Crystal, Space group, Case, Method, Remark, Result
Sr2Nb5O9 (001)/NaBiO3 (0001) Schottky contact, -, -, ML-r²SCAN+rVV10 with HSE06 band edges, this method failed a lab check, Schottky barrier to the conduction band -0.7 eV
AuTiZr2, "P4/mmm, no. 123", -, ML-r2SCAN, -, modulus of elasticity in shear 42 GPa
In4Mg15Ca, "P4/mmm, no. 123", -, ML-r2SCAN, -, intrinsic resistivity at 300 K 12 μΩ-cm
Sc2Ir2Zn, Immm, (001) surface, an ML model of the study of adsorption in HSE06+D4 (starting from r²SCAN's structures), -, HSE06+D4 adsorption energy of sulfur -2.7 eV
"B2O3–Al2O3–Nb2O5–La2O3 glass (57 mol% B2O3, 22 mol% Al2O3, 14 mol% Nb2O5, 7 mol% La2O3)", -, -, ML-r²SCAN with HSE06's shift, a learned potential made the glass; this method failed a lab check, estimated Tauc gap energy ET 4.7 eV
amorphous Zr63Sc14Hf14Al9 oxide, -, -, ML-r²SCAN+rVV10, a learned potential made the glass, modulus of elasticity 142 GPa
alpha-germanium nitride, -, germanium-site bismuth (Bi_Ge), "an ML model of the study of a defect (r²SCAN, against HSE06's band edges, with one trapped carrier's self-interaction removed)", further charges may be stable, "E_form (mid-gap Fermi level, growth conditions favoring the defect) 3.6 eV"
InAlTe3, Cc, (11-1) surface, ML-r2SCAN, -, ionisation energy 5.4 eV
Sr2BPI, "R3m, no. 160", -, ML-r²SCAN+rVV10, -, estimated band-gap energy 0.0 eV
Ir8Cr, "I4/mmm, no. 139", -, ML-r2SCAN, -, modulus of elasticity in shear 231 GPa
Zn2Sr3O5, "C2, no. 5", -, ML-HSEsol, -, low-frequency dielectric constant 14
A15 tungsten, -, dilute Pt impurity, ML-r2SCAN, -, impurity solution energy relative to its pure element -0.1 eV